Estimates from a network trained on simulations for materials that may not exist (not simulated directly):

According to ML-r²SCAN+rVV10, C12H8Cl5NO (space group P-1) has a mean electron effective mass of 6 m_e. At the ML-r²SCAN+rVV10 level, HfSe2(0001) with a triclinic HfZrO4(001) [baddeleyite (001)] overlayer (remark: this method failed a lab check) shows a work of separation of 0.4 J/m².